crystal, space group, functional, remark, result
Zr6AlPb2O8F15, "P1, No. 1", ML-DFT (r2SCAN), -, electron effective mass m* 5.3 m₀
R32 Ni3S2(10-11) on F-43m CdS(110), -, ML-r2SCAN+rVV10, this method failed a lab check, work of separation 0.66 J/m²
Sr2TiIrO6, C2/m, ML-hybrid DFT (HSE06), -, predicted band gap Eg 0.14 eV
ordered Y2MgSi0.875Ge0.125O6, "Cmc2_1, No. 36", ML-DFT (r2SCAN), -, valence-band hole effective mass 9.6 m₀